# Machine-learning estimates for known or invented materials

- melt-quenched amorphous Al0.82Hf0.18O0.88N0.474: ML-r²SCAN (remark: a learned potential made the glass) static relative permittivity ε_r 11.6
- melt-quenched amorphous (SnO2)0.54(SiO2)0.46: ML-r²SCAN (remark: a learned potential made the glass) static relative permittivity ε_r 8.6
- melt-quenched amorphous (Al2O3)0.515(MgO)0.462(P2O5)0.023: ML-r²SCAN (remark: a learned potential made the glass) static relative permittivity ε_r 8.5
- melt-quenched amorphous Si0.43Al0.33Y0.24O1.103N0.408: ML-r²SCAN (remark: a learned potential made the glass) static relative permittivity ε_r 10.2
- melt-quenched amorphous Ge16Sb14Se70: ML-r²SCAN (remark: a learned potential made the glass) static relative permittivity ε_r 12.2
- melt-quenched amorphous (HfO2)0.639(Y2O3)0.19(Al2O3)0.17: ML-r²SCAN (remark: a learned potential made the glass) static relative permittivity ε_r 16.8
- amorphous Ti42Y41B17 oxynitride with 52% N: ML-r²SCAN (remark: a learned potential made the glass) static relative permittivity ε_r 23.2
- melt-quenched amorphous (In2O3)0.389(ZnO)0.389(SnO2)0.139(WO3)0.083: ML-r²SCAN (remark: a learned potential made the glass) static relative permittivity ε_r 16.3